Surrogate-model predictions for real and hypothetical materials (not first-principles results)

ML-DFT-r2SCAN run on Mn2Al5V5Mo12 [P4/n] finished: plasma frequency = 2.69 eV
ML-DFT-r2SCAN run on orthorhombic Y₂Ru₂Sb [Immm, No. 71] finished: plasma frequency = 3.46 eV
ML-r²SCAN+rVV10 run on Ba6AgPo2Ru [Fm-3m] finished: plasma frequency = 2.13 eV
ML-DFT-r2SCAN run on orthorhombic PuSc₃Ga₂Pd₉ [Immm, No. 71] finished: plasma frequency = 2.62 eV
ML-DFT-r2SCAN run on CrW3 [Pm-3n] finished: plasma frequency = 4.45 eV
ML-DFT-r2SCAN run on Y6ZrAl5 [Immm] finished: plasma frequency = 2.44 eV
ML-DFT-r2SCAN run on tetragonal Zn₅Co₁₂Si₂Ge₅ [I4̄m2, No. 119] finished: plasma frequency = 3.61 eV
ML-DFT-r2SCAN run on TiRuAuAg [P4mm] finished: plasma frequency = 3.73 eV
ML-DFT-r2SCAN run on cubic Fe₃PtN [Pm3̄m, No. 221] finished: plasma frequency = 3.81 eV
ML-DFT-r2SCAN run on Hf6Mg2Zn3Sn4O10 [P-42m] finished: plasma frequency = 3.60 eV
ML-DFT-r2SCAN run on tetragonal Y₂MnIr₈ [P4/mmm, No. 123] finished: plasma frequency = 3.66 eV
ML-DFT-r2SCAN run on hexagonal HoRu₃B₂ [P6/mmm, No. 191] finished: plasma frequency = 4.54 eV
ML-DFT-r2SCAN run on orthorhombic Ag₅Ga₃ [Pmm2, No. 25] finished: plasma frequency = 6.92 eV
ML-DFT-r2SCAN run on Ca12MgPd5 [Immm] finished: plasma frequency = 2.47 eV
ML-DFT-r2SCAN run on tetragonal ScGa₂Au₂ [I4/mmm, No. 139] finished: plasma frequency = 5.57 eV
ML-DFT-r2SCAN run on tetragonal Zr₂GaPt [I4/mmm, No. 139] finished: plasma frequency = 4.69 eV
ML-r²SCAN, from the Fermi surface run on tetragonal Ag₅Se₄ [I4/m, No. 87] finished: mean plasma frequency = 3.24 eV
ML-DFT-r2SCAN run on La2Al3CuSi4 [P-4m2] finished: plasma frequency = 4.50 eV
ML-DFT-r2SCAN run on orthorhombic La₂Ag₄SnAl₃ [Imma, No. 74] finished: plasma frequency = 3.78 eV
ML-DFT-r2SCAN run on TiCu2Zn [Fm-3m] finished: plasma frequency = 4.18 eV
ML-DFT-r2SCAN run on orthorhombic La₂PtGe [Amm2, No. 38] finished: plasma frequency = 2.40 eV
ML-DFT-r2SCAN run on tetragonal Hf₂Mg₂In₂NiIr [P4mm, No. 99] finished: plasma frequency = 3.56 eV
ML-DFT-r2SCAN run on tetragonal Ba₂Sr₄Si₃ [P4/mmm, No. 123] finished: plasma frequency = 0.69 eV
ML-DFT-r2SCAN run on trigonal Sc₄Ru₃Te [P3̄m1, No. 164] finished: plasma frequency = 3.42 eV
ML-DFT-r2SCAN run on cubic NbV₂ [Fd3̄m, No. 227] finished: plasma frequency = 3.43 eV
ML-DFT-r2SCAN run on monoclinic Ba₅P₂ [C2/c, No. 15] finished: plasma frequency = 0.85 eV
ML-DFT-r2SCAN run on monoclinic Li₃BC₂ [Cm, No. 8] finished: plasma frequency = 4.29 eV
ML-DFT-r2SCAN run on TiNi6Nb [Amm2] finished: plasma frequency = 3.07 eV
ML-DFT-r2SCAN run on tetragonal LaSc₂Rh [P4/mmm, No. 123] finished: plasma frequency = 4.02 eV
ML-r²SCAN+rVV10 run on tetragonal CaFeCuN [P4/nmm, No. 129] finished: plasma frequency = 2.82 eV
ML-r²SCAN+rVV10 run on monoclinic TiV₂SeS₅ [Cm, No. 8] finished: plasma frequency = 0.78 eV
ML-DFT-r2SCAN run on orthorhombic Mg₇Mn₇Al₃Pd₁₄W [Pnma, No. 62] finished: plasma frequency = 3.09 eV